- Ge1 Ni1 Zr1: ML-estimated coefficient of linear thermal expansion ~ 9.8 10⁻⁶/K
- TiC₀.₉₃N₀.₀₇: ML-estimated coefficient of linear thermal expansion ~ 8.4 10⁻⁶/K